| Compound | Method | Remark | Effective work function [eV] |
|---|---|---|---|
| ZrO$_2$ with a Sr$_3$Co overlayer | ML-r2SCAN | a learned potential made the glass; this method failed a lab check | 3.55 |
| HfO$_2$ with a crystalline W$_3$Ta overlayer, with 7 interfacial O atoms per nm² | ML-r2SCAN | a learned potential made the glass; this method failed a lab check | 4.12 |